ML estimates for real and hypothetical materials

We ran ML-HSE on the (110) surface of LaCrO₄F [C2/m] (from the bulk band edges) and found that its CBM depth below vacuum is 5.54 eV.

We ran ML-r2SCAN+rVV10 on the (21̄1̄3) surface of AlSiSe₃ [R3̄] (from the bulk band edges) and found that its CBM depth below vacuum is 4.08 eV.

When the (010) surface of LiCaP3O9 [P-1] (from the bulk band edges) is calculated with ML-r²SCAN, the CBM depth below vacuum is 2.40 eV.

When the (001) surface of KAg₂PO₃ [P2₁] (from the bulk band edges) is calculated with ML-HSE, the CBM depth below vacuum is 2.06 eV.

When the (010) surface of AgIrO₂ [Pna2₁] (from the bulk band edges) is calculated with ML-r²SCAN, the CBM depth below vacuum is 4.76 eV.

We ran ML-HSE on the (001) surface of Sr₂GeO₃ [Pnma] (from the bulk band edges) and found that its CBM depth below vacuum is 0.70 eV.

When the (110) surface of MgP2O6 [C2/c] (from the bulk band edges) is calculated with ML-HSE, the CBM depth below vacuum is 1.87 eV.

When the (010) surface of CaAgVO₄ [P2₁/m] (from the bulk band edges) is calculated with ML-HSE, the CBM depth below vacuum is 3.53 eV.

When the (001) surface of Cu₂HfO₃ [C2/c] (from the bulk band edges) is calculated with ML-r²SCAN, the CBM depth below vacuum is 3.19 eV.

When the (101̄0) surface of GdHBr₂ [P6₃/mmc] (from the bulk band edges) is calculated with ML-r2SCAN+rVV10, the CBM depth below vacuum is 3.34 eV.

We ran ML-HSE on the (001) surface of samarium vanadate [P1̄] (from the bulk band edges) (remark: 4f levels left out) and found that its CBM depth below vacuum is 3.82 eV.

When the (0001) surface of LaInS₂ [P6₃/mmc] (from the bulk band edges) is calculated with ML-r²SCAN, the CBM depth below vacuum is 2.99 eV.

We ran ML-HSE on the (401̄) surface of In₂Se₅ [C2/m] (from the bulk band edges) and found that its CBM depth below vacuum is 4.29 eV.

When the (110) surface of Ba₂NiGe₂OS₆ [P4̄2₁m] (from the bulk band edges) is calculated with ML-HSE, the CBM depth below vacuum is 3.35 eV.

When the (21̄1̄2) surface of CaBiSbO₆ [P3̄1c] (from the bulk band edges) is calculated with ML-r²SCAN, the CBM depth below vacuum is 5.59 eV.

We ran ML-r2SCAN+U on the (001) surface of Y₂Ni₂Te₅ [C2/c] (from the bulk band edges) and found that its CBM depth below vacuum is 4.70 eV.

When the (101̄) surface of BiScS₃ [P2₁/m] (from the bulk band edges) is calculated with ML-HSE, the CBM depth below vacuum is 4.27 eV.

We ran ML-HSE on the (010) surface of SrAu₂GeSe₄ [Pc] (from the bulk band edges) and found that its CBM depth below vacuum is 3.98 eV.

We ran ML-HSE on the (010) surface of Sr₅P₈ [C2/m] (from the bulk band edges) and found that its CBM depth below vacuum is 1.64 eV.

We ran ML-r²SCAN on the (102) surface of cesium tantalate [P4mm] (from the bulk band edges) and found that its CBM depth below vacuum is 2.69 eV.

We ran ML-r2SCAN+rVV10 on the (110) surface of cadmium germanium phosphide [I4̄2d] (from the bulk band edges) and found that its CBM depth below vacuum is 4.10 eV.

When the (111) surface of Cu₂WO₄ [Fddd] (from the bulk band edges) is calculated with ML-r²SCAN, the CBM depth below vacuum is 3.56 eV.

When the (210) surface of ordered Al₀.₇₅Ga₀.₂₅As [P4̄3m] (from the bulk band edges) is calculated with ML-r2SCAN+rVV10, the CBM depth below vacuum is 3.72 eV.

When the (0001) surface of MgIn₂P₂ [R3̄m] (from the bulk band edges) is calculated with ML-r²SCAN, the CBM depth below vacuum is 3.67 eV.

When the (221) surface of Ag2O [Pn-3m] (from the bulk band edges) is calculated with ML-r²SCAN, the CBM depth below vacuum is 4.89 eV.

We ran ML-HSE on the (100) surface of Na₄CrMoCl₄F₇ [P1̄] (from the bulk band edges) and found that its CBM depth below vacuum is 3.07 eV.

We ran ML-r²SCAN on the (011) surface of InGeP₃ [Pnma] (from the bulk band edges) and found that its CBM depth below vacuum is 4.59 eV.

We ran ML-r2SCAN+rVV10 on the (010) surface of SrCaHgSbAs [Cmc21] (from the bulk band edges) and found that its CBM depth below vacuum is 2.41 eV.

When the (010) surface of MgBe₂Se₃ [Cc] (from the bulk band edges) is calculated with ML-HSE, the CBM depth below vacuum is 2.78 eV.

When the (100) surface of Sr2VO4Br [Pbcm] (from the bulk band edges) is calculated with ML-HSE, the CBM depth below vacuum is 2.65 eV.

When the (110) surface of CaHfN₂ [P4/nmm] (from the bulk band edges) is calculated with ML-r²SCAN, the CBM depth below vacuum is 2.09 eV.

We ran ML-r²SCAN on the (101̄0) surface of Ca₃Bi₂SeO₉ [P3̄c1] (from the bulk band edges) and found that its CBM depth below vacuum is 2.58 eV.